Properties predicted by machine learning for known or invented materials

When the v_N defect in ScHf(CN₂)₂N [C2/m, monoclinic] (Δμ at the growth limit of lowest defect ΔHf) is calculated with ML-r²SCAN with HSE06 band edges (remark: further charges may be stable), the formation energy with Fermi level in mid gap is 1.47 eV.
We ran ML-r²SCAN on silver rhodium hafnium oxide (Ag₃RhHfO₅) [P1̄, triclinic] (temperature: 300) and found that its mean lattice thermal conductivity with one isotope of each element at 300 K by the Boltzmann equation in r2SCAN is 7.0 W/(m K).
When the (101̄1) facet of platinum telluride (Pt₂Te₃) [P3̄m1, trigonal] is calculated with ML-r²SCAN+rVV10, the work function is 4.81 eV.
When the (103) facet of gadolinium niobium nitride (Gd₃Nb₂N₆) [I4/mmm, tetragonal] is calculated with ML-r²SCAN, the adsorption energy of Cl by r2SCAN is -3.12 eV.
When the (0001) facet of zirconium nitride (Zr₃N₄) [R3̄m, rhombohedral] is calculated with ML-PBEsol, the ionization energy is 6.00 eV.
When a film of MoNi₃ on CdZnTe₂(001) is calculated with ML-r²SCAN with HSE06 band edges (remark: this method failed a lab check), the electron barrier is 0.87 eV.
We ran ML-r²SCAN on Ba₆Na₆Sb₃AsP₂ [Pm, monoclinic] and found that its bulk modulus is 28.8 GPa.
We ran ML-HSE06 on La₂V₂GaRh₂O₁₁ [Cc, monoclinic] and found that its predicted band gap is 2.00 eV.
We ran ML-r²SCAN on rubidium lanthanum copper sulfide (Rb₂La₄Cu₄S₉) [C2/m, monoclinic] and found that its hole mass is 1.91 m_e.
We ran ML-r²SCAN+rVV10 with HSE06 band edges on Cr(100) deposited on SiC₂N₄(111) (remark: this method failed a lab check) and found that its electron barrier is 2.50 eV.
When AlAs₁₋ₓSbₓ (x = 0.1875)/Al₀.₈₇₅Ga₀.₁₂₅As₀.₀₆₂₅P₀.₉₃₇₅ on a (001) InP substrate is calculated with ML-HSE06+SOC (remark: this method failed a lab check), the hole barrier from the first layer into the second is 0.32 eV.
When the Nb_V defect in rubidium vanadium sulfide (RbVS₂) [R3̄m, rhombohedral] (Δμ at the growth limit of lowest defect ΔHf) is calculated with ML-r²SCAN+rVV10 with HSE06 band edges (remark: further charges may be stable), the formation energy with Fermi level in mid gap is 0.70 eV.
When Ni₃Hf deposited on amorphous HfSiO₄ is calculated with ML-r²SCAN (remark: a learned potential made the glass; this method failed a lab check), the effective work function is 4.24 eV.
We ran ML-r²SCAN on largely disordered AlZr deposited on amorphous Al₂O₃, interfacial oxygen 4.5 nm⁻² (remark: a learned potential made the glass; this method failed a lab check) and found that its effective work function is 3.53 eV.
When In0.875Al0.125As0.0625P0.9375/In0.1875Al0.5625Ga0.25As on GaAs(001) is calculated with ML-HSE06+SOC (remark: this method failed a lab check), the hole barrier from the first layer into the second is -0.13 eV.
When the neutral v_Bi defect in Sn-Bi-Pd-Au compound SnBiPd₄Au₁₂ [Pmm2, orthorhombic] (Bi-rich chemical potentials) is calculated with ML-r²SCAN, the formation energy is 0.72 eV.
When interstitial H in Ca6HfO8 [Fm-3m] (in the growth that favours it most) is calculated with ML-r²SCAN with HSE06 band edges (remark: further charges may be stable), the formation energy with Fermi level in mid gap is 0.87 eV.
We ran ML-r²SCAN+U on In2La2O7 [Cm] and found that its hole mass is 3.6 m_e.
When Cu4FeS4 [I-42m] is calculated with ML-r²SCAN, the plasma energy in r2SCAN is 1.71 eV.
When V₂(TeO₃)Br₂ [P2₁/m, monoclinic] is calculated with ML-HSE06, the predicted band gap is 1.53 eV.
When TiAl(101) on top of Sn-terminated CaSnO₃(010) is calculated with ML-r²SCAN+rVV10 with HSE06 band edges, the electron barrier is 0.55 eV.
We ran ML-r²SCAN on MgBO2F [Pbca] and found that its hole mass is 7.4 m_e.
When Pd(001) on top of brookite-structured TiO₂(110) is calculated with ML-r²SCAN+rVV10 with HSE06 band edges, the electron barrier is 0.71 eV.
When the v_O defect in MgAl₃Cd₂SbO₆ [I222, orthorhombic] is calculated with ML-DD-RSH-CAM (remark: further charges may be stable), the transition level above valence band (0/-1) is 2.09 eV.